Estimates, from a fitted model

Columns: ML-estimated electron work function [eV]; ML-estimated thermal conductivity κ [W m⁻¹ K⁻¹]; ML-estimated volume per atom [Å^3]
Bi₁.₇₂Sb₀.₂₈Te₁.₈₅Se₁.₁₅ 5.09 0.81 31.6
Ru₄N 5.11 23.4 12.35
Eu2Sr3Mg8 2.94 8.6 32.4
La0.1Ca0.9B6 2.83 21.1 10.30
AuF (gold monofluoride) 5.65 2.04 17.42
PrSi3 3.99 16.8 18.87
PdCs₂C₄S₄P₄ 4.06 1.78 25.0
Hf₀.₉₈Ag₀.₀₂S₂ 5.32 6.6 22.3